Estimates, from a fitted model

For each compound: ML-estimated band gap [eV]; ML-estimated bulk modulus [GPa]; ML-estimated Debye temperature [kelvin]; ML-estimated formation energy [eV atom⁻¹]; ML-estimated fusion temperature [K]
TlMgAsS3 2.22 28.2 209 -0.72 820
HoNaO₃ 4.29 82 370 -2.57 1400
CaAl₂Se₃.₆O₀.₄ 3.85 41.3 264 -1.58 1400
As₂MgSn 1.11 54 265 -0.37 1100
Sn₀.₄₈Ge₀.₅₂Bi₄Te₇ 0.20 35.5 153 -0.21 820
CrGaRb₃S₉Sb₃ 1.54 26.9 203 -0.84 940
Hg2NBr 2.08 40.9 127 -0.03 730
CoF₇Nb 3.27 13.7 280 -2.88 760
EuGeKSe₄ 1.39 24.3 164 -1.21 1100
Sn₀.₁Ge₀.₉Se 1.08 33.6 213 -0.29 790
Cu₃LuO₃ 2.23 114 281 -1.73 1500
CsCuHo₂Se₄ 1.63 47.8 211 -1.71 1500
CrAs₀.₁V₀.₉O₄ 2.55 87 546 -2.32 1700
Bi₂In₄Se₉ 1.04 33.1 179 -0.50 1100
Fe₇.₃Pd₁.₇S₈ 0.70 76 303 -0.56 1300
Cs₂CuSe₄Ta 2.35 16.8 132 -1.10 1100
Cs2DyAg3Te4 1.55 25.3 143 -0.93 1200
B₄O₁₂Sc₃Yb (C2/c) 3.92 158 604 -3.37 2000
Cd₀.₉Cu₀.₁O 2.23 137 317 -1.24 1400
H13P4N10Cl3 6.20 18.5 327 -0.50 480
CeIn₃Se₆ 1.06 46.1 202 -1.03 1300
Fe₀.₃Co₀.₇Sb₂O₄ 2.08 53 260 -1.44 1100
Ag₃Ge₂Nb₃O₁₃ 3.17 108 350 -2.01 1300
Ca1.94Eu0.06Sb 0.71 41.7 260 -1.02 1800